Formula	Method	Remark	Electron barrier from the first layer into the second [eV]
CaZrO3/LaGaxIn1−xO3 (x = 0.5), strained to Sr0.5Pb0.5HfO3 (001)	an ML model of a dielectric-dependent hybrid + SOC	this method failed a lab check	-0.53
BiScO3/AgNbO3, strained to Ba0.5Ca0.5Sn0.75Ti0.25O3 (001)	an ML model of a dielectric-dependent hybrid + SOC	this method failed a lab check	-1.26
PbGeO3/NaTaO3, strained to KTa0.5Sb0.5O3 (001)	an ML model of a dielectric-dependent hybrid + SOC	this method failed a lab check	2.24
NaNbO3/AgSbO3, strained to YInO3 (001)	an ML model of a dielectric-dependent hybrid + SOC	this method failed a lab check	-1.57
β-(AlxGa1−x)2O3 (x = 0.125)/β-Al0.25In0.5Ga1.25O3, strained to β-Al0.5Ga1.5O3 (001)	an ML model of a dielectric-dependent hybrid + SOC	this method failed a lab check	-0.45
KxAg1−xTaO3 (x = 0.5)/KNbxSb1−xO3 (x = 0.75), strained to K0.5Ag0.5TaO3 (001)	an ML model of a dielectric-dependent hybrid + SOC	this method failed a lab check	-0.66
β-Al1.25In0.5Ga0.25O3/β-Al0.75In0.25GaO3 on β-Ga2O3(001)	an ML model of a dielectric-dependent hybrid + SOC	this method failed a lab check	0.00
β-Al1.25In0.5Ga0.25O3/β-AlInxGa1−xO3 (x = 0.5), strained to β-Al0.5Ga1.5O3 (001)	an ML model of a dielectric-dependent hybrid + SOC	this method failed a lab check	-0.32